Estimated by a model fitted to DFT

Formula  Functional  Remark  Result
NbN(001)–Ce(001) interface  ML-r2SCAN+rVV10  this method has passed no lab check, and failed one on pairs that react  work of interfacial separation per unit area 2.4 J/m2
cubic ScN(100) with a tetragonal NbTe₄(100) overlayer  ML-r2SCAN+rVV10  this method failed a lab check: work of separation  interface separation energy 0.5 J/m2
chalcopyrite CuBS₂(103) with a tetragonal CuAl₂(110) overlayer  ML-r2SCAN+rVV10  this method failed a lab check: work of separation  interface separation energy 1.2 J/m2
hexagonal Mg(101̄1) with a tetragonal MoSi₂(001) overlayer  ML-r2SCAN+rVV10  -  interface separation energy 2 J/m2
tetragonal Y₂BiO₂(001) with a bcc Nb(111) overlayer  ML-r2SCAN+rVV10  -  interface separation energy 2.9 J/m2
tetragonal ThOSe(001) with a cubic TaC(100) overlayer  ML-r2SCAN+rVV10  this method failed a lab check: work of separation  interface separation energy 0.7 J/m2
β-W(100) with a cubic YSe(100) overlayer  ML-r2SCAN+rVV10  -  interface separation energy 2.2 J/m2
tetragonal Nb₄O₅(100) with a tetragonal Hf₃Si₂(100) overlayer  ML-r2SCAN+rVV10  -  interface separation energy 3.9 J/m2
rhombohedral RbHoS₂(0001) with a hexagonal Ti₂AlC(0001) overlayer  ML-r2SCAN+rVV10  this method failed a lab check: work of separation  interface separation energy 0.3 J/m2
tetragonal K₂PdCl₄(001) with a face-centered cubic Ni(110) overlayer  ML-r2SCAN+rVV10  this method failed a lab check: work of separation  interface separation energy 1.3 J/m2
orthorhombic IrSi(010) with a delafossite PtCoO₂(011̄2) overlayer  ML-r2SCAN+rVV10  -  interface separation energy 3.3 J/m2
rhombohedral PdCoO₂(0001) with a hexagonal ZrB₂(101̄1) overlayer  ML-r2SCAN+rVV10  -  interface separation energy 4.8 J/m2
TeO₂(101)–Al₃Sc(111) interface  ML-r2SCAN+rVV10  this method failed a lab check: a work of adhesion's change between two substrates  work of interfacial separation per unit area 2.2 J/m2
orthorhombic RuAs₂(101) with a cubic SnF₃(100) overlayer  ML-r2SCAN+rVV10  -  interface separation energy 0.6 J/m2
trigonal CaMg₂N₂(0001) with a hexagonal Zn(101̄0) overlayer  ML-r2SCAN+rVV10  this method failed a lab check: work of separation  interface separation energy 1 J/m2
tetragonal BaTe₃(100) with a rhombohedral RbHoSe₂(101̄4) overlayer  ML-r2SCAN+rVV10  -  interface separation energy 0.4 J/m2
Pm-3m LaZn(110) on Fm-3m Xe(110)  ML-r2SCAN+rVV10  this method failed a lab check: work of separation  interface separation energy 0.2 J/m2
P63/mmc Be(0001) on P63/mmc WS2(0001)  ML-r2SCAN+rVV10  this method failed a lab check: work of separation  interface separation energy 0.3 J/m2
cubic TiN(100) with a CrB-type TaB(111) overlayer  ML-r2SCAN+rVV10  -  interface separation energy 2.2 J/m2
NaCl-type LuN(100) with a hexagonal La(0001) overlayer  ML-r2SCAN+rVV10  this method failed a lab check: work of separation  interface separation energy 1.5 J/m2
fluorite-type PtIn₂(111) with a CrB-type NiB(110) overlayer  ML-r2SCAN+rVV10  -  interface separation energy 2.3 J/m2
rhombohedral NaRhO₂(101̄4) with a cubic TaC(100) overlayer  ML-r2SCAN+rVV10  this method failed a lab check: work of separation  interface separation energy 2.9 J/m2
β-Ta₂N(0001) with a fluorite-type NiSi₂(110) overlayer  ML-r2SCAN+rVV10  -  interface separation energy 4.4 J/m2
SiC(110) (F4̄3m) with a tetragonal BaSrTi₂O₆(100) [perovskite (110)] overlayer  ML-r2SCAN+rVV10  -  interface separation energy 3.1 J/m2
P63/mmc Dy(0001) on I4/mcm Hf2Ge(101)  ML-r2SCAN+rVV10  -  interface separation energy 2.7 J/m2
hexagonal Hf₂S(0001) with a hcp Lu(101̄1) overlayer  ML-r2SCAN+rVV10  -  interface separation energy 3.5 J/m2
ZrN(001)–Ba(110) interface  ML-r2SCAN+rVV10  this method has passed no lab check, and failed one on pairs that react  work of interfacial separation per unit area 1 J/m2
orthorhombic CoB(210) with a cubic LaRu₂(110) overlayer  ML-r2SCAN+rVV10  -  interface separation energy 3.9 J/m2
cubic BaZrO₃(110) with a tetragonal ThOSe(001) overlayer  ML-r2SCAN+rVV10  -  interface separation energy 1.1 J/m2
cubic PbSe(110) with a monoclinic PbTi₃O₇(100) overlayer  ML-r2SCAN+rVV10  -  interface separation energy 0.6 J/m2
CaFe2O4-type SrY₂O₄(001) with a trigonal Sc₂C(011̄1) overlayer  ML-r2SCAN+rVV10  this method failed a lab check: work of separation  interface separation energy 1.5 J/m2
fcc Pd(100) with an orthorhombic YSi(010) overlayer  ML-r2SCAN+rVV10  -  interface separation energy 3.7 J/m2